Machine-learning estimates, not calculations

ferroelectric orthorhombic HfO2, W on Hf's site next to interstitial C by estimated HSE06 => binding energy at E_F = the conduction band's bottom -0.11 eV